In place of calculations or measurements, all entries below give a machine-learned model's estimate of what the named method would yield. Some random noise has been added.

For a system consisting of the TaPd$_3$/Ge(001) heterointerface hosting an extra chlorine atom between lattice sites (remark: an idealized interface), the surrogate DFT-r2SCAN interfacial segregation energy is -1.97 eV.
We report the surrogate DFT-r2SCAN segregation energy (negative when the best interface site is more stable than a site inside the semiconductor) for an interstitial titanium atom at the interface of Pd (fcc) on Si(111) (remark: an idealized interface) as -1.9 eV.
With the surrogate DFT-r2SCAN functional, the dopant segregation energy for the Co_i defect located at the Si(111)/Os (hcp) boundary (remark: an idealized interface) works out to about -2.1 eV.
The surrogate DFT-r2SCAN result for the minimum segregation energy (interface minus semiconductor interior, at the most favourable site) of the Sb_Ge substitutional defect at the boundary between Ge(110) and a film of Lu$_3$Si$_5$ (remark: an idealized interface) is -1.01 eV.
In this work, the segregation energy per dopant atom for phosphorus substituting for Si at an interface site in the WB (relaxed from COD 9008954)/Si(110) stack (remark: an idealized interface) at the surrogate DFT-r2SCAN level is -0.75 eV.
